All values below are estimates from a machine-learned model of what the named method would give, not calculations or measurements. Some random noise has been added.

The ML-predicted r2SCAN data give the segregation energy (final minus initial energy as the dopant leaves the semiconductor interior for the best interface site) for Al occupying one Si site sitting between the Yb (fcc) film and the SiGe(001) surface (remark: an idealized interface) as about -0.32 eV.
The short answer is that the ML-predicted r2SCAN segregation energy (dopant energy at the best interface site minus that inside the semiconductor) for substitutional B on the Ge site at the boundary between Ge(001) and a film of PdGe (remark: an idealized interface) is about -0.35 eV.
In ML-predicted r2SCAN, the energy of segregation (dopant at the optimal interface site minus dopant in the semiconductor) associated with an interstitial Ti atom in the interfacial region of NbAl3/Si(001) (remark: an idealized interface) is -1.8 eV.
In this work, the segregation energy (dopant energy at the best interface site minus that inside the semiconductor) for a single Sn atom replacing Ge at the interface that Ge(001) forms with Ir2Si (Co2Si type) (remark: an idealized interface) at the ML-predicted r2SCAN level is 0.22 eV.
The ML-predicted r2SCAN interfacial dopant segregation energy for interstitial Hf at the interface of Li on Si(111) (remark: an idealized interface) is -0.5 eV.
With ML-predicted r2SCAN, the segregation energy (dopant energy at the best interface site minus that inside the semiconductor) for the PtGe/Si(111) interface with the Mn_i defect (remark: an idealized interface) is about -1.14 eV.
In the ML-predicted r2SCAN description of interstitial S placed at the CoSi2-on-Ge(110) interface (remark: an idealized interface), the dopant segregation energy (best interface site relative to the semiconductor interior, negative if the interface is preferred) is -1.06 eV.
Here the interface segregation energy (referenced to the dopant inside the semiconductor, negative if the best interface site attracts it) for a single Na interstitial where Hf5Ge3 meets Ge(111) (remark: an idealized interface) is given by ML-predicted r2SCAN as about -0.7 eV.
Based on ML-predicted r2SCAN, the interfacial segregation energy (energy at the preferred interface site, taking the semiconductor interior as zero) for an interface between YGa6 (relaxed from COD 1523759) and Si(001) containing a single Be atom replacing Si (remark: an idealized interface) is estimated at -2.1 eV.
Applied to an extra O atom between lattice sites at the interface of SiGe(001) with an overlayer of Y (remark: an idealized interface), ML-predicted r2SCAN gives the interfacial segregation energy as -3.92 eV.
The predicted best-site segregation energy (interface minus semiconductor interior) for the Ta interstitial at the interface that Si(110) forms with SrGe (relaxed from COD 2311053) (remark: an idealized interface), using ML-predicted r2SCAN, is -2.0 eV.
Using ML-predicted r2SCAN, we find that the segregation energy (final minus initial energy as the dopant leaves the semiconductor interior for the best interface site) for the Sb_Si substitutional defect in the interfacial region of ZrVSi/Si(001) (remark: an idealized interface) is about -0.6 eV.
For In on the Ge sublattice at the buried interface of Os-covered Ge(111) (remark: an idealized interface), the ML-predicted r2SCAN interfacial segregation energy (energy at the preferred interface site, taking the semiconductor interior as zero) is -0.9 eV.
ML-predicted r2SCAN | the Ag interstitial at the interface between MoSi2 and Ge(110) (remark: an idealized interface) | interfacial segregation energy | about -1.92 eV
Our ML-predicted r2SCAN estimate of the minimum segregation energy (interface minus semiconductor interior, at the most favourable site) for the Zn_Si substitutional defect at the boundary between Si(111) and a film of Mg (remark: an idealized interface) is -1.7 eV.
For reference, the ML-predicted r2SCAN interface segregation energy for Co at an interstitial site sitting between the Y3Si5 film and the SiGe(001) surface (remark: an idealized interface) is about -1.4 eV.
For the interface segregation energy for the amorphous Al0.7Ca0.3O1.35/SiGe3(001) interface with the Ag interstitial (remark: an idealized interface; a learned potential made the glass), the ML-predicted r2SCAN value is about -1.4 eV.
If you need the segregation energy (negative when the best interface site is more stable than a site inside the semiconductor) for one Pt atom in an interstitial position at the interface that Si(111) forms with BaGe (relaxed from COD 2311050) (remark: an idealized interface), ML-predicted r2SCAN gives -1.76 eV.
